ML antimonene contacted by vanadium nitride (100) | ML-r2SCAN+rVV10 | unrelaxed work of separation 0.56 J/m²
rubidium mercury fluoride RbHgF3 in Pm-3m, (111) slab, from the bulk band edges | ML-r2SCAN | ionization energy 5.93 eV
PrP3O9·5H2O in P-1 | ML-r2SCAN+rVV10 (remark: 4f levels left out) | predicted band gap 6.20 eV
trigonal silica (01-11) on top of MgAu (111) | ML-r2SCAN+rVV10 (remark: this method failed a lab check) | work of separation 1.89 J/m²
amorphous Nb46Zr31Mg23 oxide | ML-r2SCAN+rVV10 (remark: a learned potential made the glass) | Young's modulus 104 GPa
a-Mg0.7Lu0.3O1.15/gallium antimonide interface | ML-r2SCAN with hybrid band edges (remark: a learned potential made the glass; this method failed a lab check) | electron barrier 2.03 eV
tantalum monoboride (010) on a copper selenophosphate (110) substrate | ML-r2SCAN+rVV10 with HSE06 band edges (remark: this method failed a lab check) | electron barrier 0.59 eV
Ge2 Ni1 O7 Ti1 in P1 | ML-HSE06 | predicted band gap 4.29 eV
Ti5S2 in C2/c, (310) surface | ML-r2SCAN+rVV10 | work function 3.70 eV
In0.5Al0.1875Ga0.3125As/AlSb on GaAs0.0625Sb0.9375(001) | ML-HSE06+SOC (remark: this method failed a lab check) | hole barrier from the first layer into the second -0.19 eV
SrMn2O3 in Cmc21 | ML-r2SCAN+U | formation energy -2.32 eV per atom
amorphous Co34Ni44B22 | ML-r2SCAN (remark: a learned potential made the glass; the modulus is about 15% above a fully relaxed glass's) | Young's modulus 152 GPa
KBi5S8 in Cm | ML-HSE06 with spin-orbit coupling | predicted band gap 1.27 eV
intermetallic Sc3ZrCu2 in Fd-3m | ML-r2SCAN+rVV10 | formation energy -0.12 eV per atom
copper niobium oxide CuNbO3 in C2/m, point defect Cl_{O} | ML-HSE06 (remark: further charges may be stable) | transition level above valence band (+1/0) 1.58 eV
In2 N1 Sb1 in P63/mmc | ML-r2SCAN | bulk modulus 76 GPa
cesium hafnium oxide Cs4HfO4 in P-1, temperature: 300 | ML-r2SCAN | mean lattice thermal conductivity with one isotope of each element at 300 K by the Boltzmann equation in r2SCAN 0.53 W/(m K)
intermetallic Fe3Ir3Pd2 in Pmmm | ML-r2SCAN | plasma frequency 3.86 eV
crystalline Hf3TiC4 in contact with a-HfO2, with 2 interfacial O atoms per nm² | ML-r2SCAN (remark: a learned potential made the glass; this method failed a lab check) | effective work function 3.65 eV
Mg4Pd2Ag in R-3m | ML-r2SCAN | formation energy -0.45 eV per atom
amorphous Si69Nb31 oxide | ML-r2SCAN (remark: a learned potential made the glass) | static dielectric constant 6.52
C10H5Cl4NS2 in P21 | ML-r2SCAN+rVV10 | electron effective mass 5.8 electron masses
Zr in the Ru matrix (T = 550 K) | ML-r2SCAN | free energy of segregation to grain boundaries -0.65 eV
Ag2 Au12 Pd7 Pm3 Rh1 in Fm-3m, neutral point defect Va_{Pd}, in the palladium-rich limit | ML-r2SCAN | formation energy 0.76 eV
Re(0001) on SnO2(110) (rutile structure) | ML-r2SCAN+rVV10 (remark: this method failed a lab check) | work of separation 2.01 J/m²
Ba3 F1 O8 Sc1 Ti2 in P4mm | ML-HSE06 | predicted band gap 3.49 eV
BL PbTeS3 | ML-r2SCAN+rVV10 (remark: this method failed a lab check) | work of separation 0.342 J/m²
gallium silver mercury sulfide Ga2Ag2HgS5 in P21/c, (001) slab | ML-r2SCAN | ionization energy 5.82 eV
tin disulfide(101) slab in I4/mcm, from the bulk band edges | ML-r2SCAN+rVV10 | ionization energy 5.71 eV
calcium nickel ruthenium carbide Ca4Ni2RuC5 in C2 | ML-PBEsol | phonon-limited resistivity at 300 K 102 μΩ cm
Mg1 Ni1 Pt1 S4 Zn1 in P42nm | ML-r2SCAN+rVV10 | bulk modulus 92 GPa
CdGeAsP in Cc, Y on Cd's site | ML-HSE06 (remark: further charges may be stable) | transition level above valence band (+1/0) 1.05 eV